Output of a DFT surrogate for real and hypothetical materials

ML-r2SCAN shifted to the HSE06 gap run on Al20As3C12N (space group P-1, no. 2) finished: index of refraction at 589 nm = 2.92
ML-r2SCAN+U and PBEsol+U run on FO2Ti (space group C2/c, no. 15) finished: electronic part of the polarisability (α_el) = 5.82 Å³ per formula unit